Machine-learning estimates for known or invented materials (not first-principles results)

[ML-r²SCAN+rVV10] C17H18N2Se3 (space group P-1, triclinic): effective hole mass = 6 m_e
[ML-r²SCAN+U] Mn2(HLaO3)S2 (space group Pnma): effective hole mass = 2.9 m_e